ML estimates for materials that may not exist (not simulated directly).

Calculations on a Ca4GeO3(001) slab (P2_1/m, no. 11) with an ML model of the study of adsorption in HSE06 (starting from r²SCAN's structures) yield a HSE06-calculated fluorine adsorption energy ΔE_F of -2.29 eV.
Calculations on the (10-10) facet of AcGaZn intermetallic (P-62m, no. 189) with an ML model of the study of adsorption in HSE06+D4 (starting from r²SCAN+rVV10's structures) yield a hydrogen adsorption energy E_ads at the HSE06-D4 level of -0.62 eV.